FeNi₄S₄ [I-42m, No. 121], point defect Va_S⁰, S-rich by ML-r2SCAN+rVV10 → formation energy 3.01 eV
Pt₂IrMg [Cmmm, No. 65], point defect Va_Ir⁰, Ir-rich by ML-r2SCAN → formation energy 1.15 eV